These calculated values have been blurred a little, so none is exact

## GeO2, Cl on the O site paired with a O vacancy [+1], rutile
approximate HSE06 results
migration barrier (in all three dimensions): 4.24 eV